Estimated by a model fitted to DFT

Task: estimate the surrogate r2SCAN meta-GGA result for interstitial Zr diffusion in GaSb [F-43m] (zinc-blende, neutral charge state).
Answer: migration barrier 1.39 eV

Task: estimate the ML-estimated HSE06 hybrid DFT result for V_{B}–K_{B} in cubic BAs [F-43m].
Answer: binding energy (neutral pair from neutral constituents, positive means attraction) 2.15 eV

Task: estimate the estimated HSE06 hybrid DFT result for Fe_{i}–Ti_{Hf} in ordered Hf0.5Zr0.5O2 [Pc] (modeled as an ordered alloy).
Answer: binding energy (Ti_{Hf}^0 + Fe_{i}^1+ → (Ti_{Hf}–Fe_{i})^1+, positive means attraction) 0.35 eV

Task: estimate the surrogate r2SCAN meta-GGA result for O-vacancy-assisted migration of O-site Se in TaLiO3 [R3c] (rhombohedral, neutral charge state).
Answer: migration barrier 3.58 eV

Task: estimate the ML-predicted HSE06 hybrid DFT result for Zn_{Ce}–Be_{Ce} in ceria (CeO2) [Fm-3m].
Answer: binding energy (neutral pair from neutral constituents, positive means attraction) 1.27 eV

Q: What does ML-HSE06 hybrid DFT give for F_{O}–Cd_{Hf} in monoclinic HfO2 (remark: shallow levels aren't counted)?
A: The E(0/1-) - E_VBM is 0.88 eV.

Task: estimate the ML-HSE06 hybrid DFT result for Na_{i}–F_{N} in zinc-blende BN.
Answer: binding energy (F_{N}^1+ + Na_{i}^1+ → (F_{N}–Na_{i})^2+, positive means attraction) -0.4 eV

Task: estimate the ML-HSE06 hybrid DFT result for Mg on Zr's site next to interstitial O in monoclinic ZrO2 [P21/c].
Answer: binding energy (neutral pair from neutral constituents, positive means attraction) 1.25 eV

Q: What does ML-HSE06 hybrid DFT give for La on Mg's site next to a vacancy of Mg in MgO [Fm-3m]?
A: The binding energy (neutral pair from neutral constituents, positive means attraction) is 6.75 eV.

Task: estimate the ML-HSE06 hybrid DFT result for Sn_{Zn}–La_{Zn} in wurtzite ZnO [P63mc] (remark: shallow levels aren't counted).
Answer: E(3+/2+) - E_VBM 1.98 eV

Q: What does ML-estimated HSE06 hybrid DFT give for B on Al's site next to Mn on Al's site in wurtzite AlN [P63mc]?
A: The binding energy (B_{Al}^0 + Mn_{Al}^1- → (B_{Al}–Mn_{Al})^1-, positive means attraction) is 0.2 eV.

Q: What does ML-predicted HSE06 hybrid DFT give for a defect pair of Zr substituting for Si and vanadium substituting for Si in 3C-SiC [F-43m]?
A: The binding energy (vanadium_{Si}^1- + Zr_{Si}^0 → (vanadium_{Si}–Zr_{Si})^1-, positive means attraction) is 0.14 eV.

Q: What does ML-predicted HSE06 hybrid DFT give for interstitial S diffusion in GeO2 [P3121] (α-quartz, 2- charge state)?
A: The migration barrier is 0.49 eV.

Q: What does estimated HSE06 hybrid DFT give for O_{i}–Lu_{Al} in alpha-Al2O3?
A: The binding energy (neutral pair from neutral constituents, positive means attraction) is 0.64 eV.

Q: What does ML-HSE06 hybrid DFT give for Ga_{i}–Mo_{Ga} in monoclinic Ga2O3 (remark: shallow levels aren't counted)?
A: The E(2+/1+) - E_VBM is 3.64 eV.

Task: estimate the ML-HSE06 hybrid DFT result for Re_{Al}–Hf_{Al} in cubic AlAs (remark: shallow levels aren't counted).
Answer: E(3+/2+) - E_VBM 0.12 eV

Q: What does estimated HSE06 hybrid DFT give for Si_{La}–Be_{La} in hexagonal La2O3 (remark: shallow levels aren't counted)?
A: The E(3-/4-) - E_VBM is 5.09 eV.

Q: What does ML-predicted r2SCAN meta-GGA give for interstitial Ga diffusion in YF3 [Pnma] (orthorhombic, 1+ charge state)?
A: The migration barrier is 0.87 eV.

Q: What does ML-predicted HSE06 hybrid DFT give for Y_{Ga}–S_{N} in hexagonal GaN?
A: The binding energy (S_{N}^1+ + Y_{Ga}^0 → (S_{N}–Y_{Ga})^1+, positive means attraction) is -0.15 eV.

Task: estimate the ML-HSE06 hybrid DFT result for P_{Si}–K_{Si} in beta-Si3N4 [P63/m].
Answer: binding energy (K_{Si}^1- + P_{Si}^1+ → (K_{Si}–P_{Si})^0, positive means attraction) 1.55 eV

Q: What does surrogate HSE06 hybrid DFT give for a defect pair of the vanadium interstitial and Mg substituting for Be in wurtzite BeO (remark: shallow levels aren't counted)?
A: The E(2-/3-) - E_VBM is 9.17 eV.

Q: What does ML-predicted HSE06 hybrid DFT give for Be on Ga's site next to Ti on In's site in InGaZnO4 [P2/m] (an ordered alloy)?
A: The binding energy (E_F = E_v + E_g/2, positive means attraction) is 0.35 eV.

Q: What does ML-HSE06 hybrid DFT give for Na on Al's site next to a vacancy of Al in rhombohedral LaAlO3 [R-3c]?
A: The binding energy (p-type limit, E_F = E_v, positive means attraction) is -0.5 eV.

Q: What does ML-predicted HSE06 hybrid DFT give for Li_{Ga}–Ca_{Ga} in zinc-blende GaAs [F-43m]?
A: The binding energy (Ca_{Ga}^1- + Li_{Ga}^2- → (Ca_{Ga}–Li_{Ga})^3-, positive means attraction) is -0.57 eV.